ML estimates for known or invented materials (not calculations).

Task: estimate the ML-DFT-r2SCAN result for amorphous Y60Si40 oxide (remark: a learned potential made the glass).
Answer: estimated band gap including tail states 4.53 eV

Q: What does ML-DFT-HSE06 give for amorphous Al59Si21La15Y5 oxide (remark: a learned potential made the glass)?
A: The estimated band gap including tail states is 5.50 eV.

Q: What does ML-DFT-r2SCAN give for melt-quenched amorphous Mg0.55Si0.45O1.45 (remark: a learned potential made the glass)?
A: The estimated band gap including tail states is 4.22 eV.

Task: estimate the ML-DFT-r2SCAN result for melt-quenched amorphous Ti0.42Si0.35Al0.15Sc0.08O1.88 (remark: a learned potential made the glass).
Answer: estimated band gap including tail states 3.08 eV

Task: estimate the ML-DFT-r2SCAN result for melt-quenched amorphous Si0.67Y0.33O1.83 (remark: a learned potential made the glass).
Answer: estimated band gap including tail states 4.72 eV

Q: What does ML-DFT-HSE06 give for melt-quenched amorphous silicon yttrium strontium oxynitride (Si0.89Y0.08Sr0.03O1.654N0.184) (remark: a learned potential made the glass)?
A: The estimated band gap including tail states is 5.01 eV.

Task: estimate the ML-DFT-r2SCAN result for melt-quenched amorphous Ge0.63Ti0.37Ox (remark: a learned potential made the glass).
Answer: estimated band gap including tail states 3.36 eV

Task: estimate the ML-r²SCAN+D3 result for melt-quenched amorphous As0.4Te0.35Sb0.13Se0.12 (remark: a learned potential made the glass).
Answer: estimated energy gap excluding band tails 1.12 eV

Q: What does ML-r²SCAN+D3 give for melt-quenched amorphous Te0.81Ga0.19 (remark: a learned potential made the glass)?
A: The estimated energy gap excluding band tails is 0.92 eV.

Q: What does ML-DFT-r2SCAN give for amorphous Si78Mg16Sc6 oxynitride with 21% N (remark: a learned potential made the glass)?
A: The estimated band gap including tail states is 3.47 eV.

Q: What does ML-r²SCAN+D3 give for melt-quenched amorphous Se0.51Te0.36As0.13 (remark: a learned potential made the glass)?
A: The estimated energy gap excluding band tails is 1.15 eV.

Q: What does ML-DFT-r2SCAN give for amorphous S76Ta24 oxide (remark: a learned potential made the glass)?
A: The estimated band gap including tail states is 3.40 eV.

Q: What does ML-DFT-HSE06 give for melt-quenched amorphous Se0.42As0.24Sb0.2Ge0.14 (remark: a learned potential made the glass)?
A: The estimated energy gap excluding band tails is 1.74 eV.

Task: estimate the ML-DFT-HSE06 result for melt-quenched amorphous silicon aluminum tantalum oxynitride (Si0.43Al0.29Ta0.28O1.061N0.623) (remark: a learned potential made the glass).
Answer: estimated band gap including tail states 3.51 eV

Task: estimate the ML-DFT-HSE06 result for melt-quenched amorphous silicon yttrium oxynitride (Si0.59Y0.41O0.954N0.56) (remark: a learned potential made the glass).
Answer: estimated band gap including tail states 4.39 eV

Task: estimate the ML-DFT-HSE06 result for melt-quenched amorphous Se0.5S0.34Sb0.12Ge0.04 (remark: a learned potential made the glass).
Answer: estimated energy gap excluding band tails 2.05 eV

Task: estimate the ML-DFT-HSE06 result for melt-quenched amorphous Te0.38Se0.33As0.29 (remark: a learned potential made the glass).
Answer: estimated energy gap excluding band tails 1.60 eV

Q: What does ML-DFT-HSE06 give for melt-quenched amorphous Te0.39Sb0.26Se0.21Ge0.14 (remark: a learned potential made the glass)?
A: The estimated energy gap excluding band tails is 1.44 eV.

Q: What does ML-DFT-r2SCAN give for amorphous Si40Y31Sc20Al9 oxide (remark: a learned potential made the glass)?
A: The estimated band gap including tail states is 4.50 eV.

Task: estimate the ML-r²SCAN+D3 result for amorphous As20Se54S26 (remark: a learned potential made the glass).
Answer: estimated energy gap excluding band tails 1.76 eV

Q: What does ML-DFT-HSE06 give for melt-quenched amorphous As0.44Te0.2Sb0.18Se0.18 (remark: a learned potential made the glass)?
A: The estimated energy gap excluding band tails is 1.50 eV.

Q: What does ML-r²SCAN+D3 give for melt-quenched amorphous Te0.39Ge0.29Se0.18Si0.14 (remark: a learned potential made the glass)?
A: The estimated energy gap excluding band tails is 1.22 eV.

Task: estimate the ML-DFT-HSE06 result for melt-quenched amorphous Al0.43La0.35Mg0.22O1.39 (remark: a learned potential made the glass).
Answer: estimated band gap including tail states 5.04 eV

Q: What does ML-DFT-r2SCAN give for melt-quenched amorphous Al0.39Sr0.32Si0.29O1.48 (remark: a learned potential made the glass)?
A: The estimated band gap including tail states is 4.18 eV.

Q: What does ML-DFT-r2SCAN give for melt-quenched amorphous tantalum germanium oxynitride (Ta0.61Ge0.39O1.592N0.475) (remark: a learned potential made the glass)?
A: The estimated band gap including tail states is 2.71 eV.

Q: What does ML-DFT-HSE06 give for amorphous Si58Y32Al10 oxide (remark: a learned potential made the glass)?
A: The estimated band gap including tail states is 5.78 eV.

Task: estimate the ML-r²SCAN+D3 result for melt-quenched amorphous Se0.42Ge0.35As0.23 (remark: a learned potential made the glass).
Answer: estimated energy gap excluding band tails 1.40 eV

Task: estimate the ML-DFT-r2SCAN result for melt-quenched amorphous tantalum silicon oxynitride (Ta0.54Si0.46O1.54N0.486) (remark: a learned potential made the glass).
Answer: estimated band gap including tail states 2.58 eV

Q: What does ML-DFT-HSE06 give for amorphous Si70Mg30 oxynitride with 23% N (remark: a learned potential made the glass)?
A: The estimated band gap including tail states is 4.51 eV.

Task: estimate the ML-DFT-r2SCAN result for amorphous Si55Al29Sr16 oxide (remark: a learned potential made the glass).
Answer: estimated band gap including tail states 4.47 eV

Task: estimate the ML-DFT-HSE06 result for melt-quenched amorphous silicon lanthanum aluminum oxynitride (Si0.76La0.17Al0.07O1.081N0.533) (remark: a learned potential made the glass).
Answer: estimated band gap including tail states 4.46 eV

Q: What does ML-DFT-r2SCAN give for melt-quenched amorphous Al0.68Sc0.18Si0.14O1.57 (remark: a learned potential made the glass)?
A: The estimated band gap including tail states is 4.27 eV.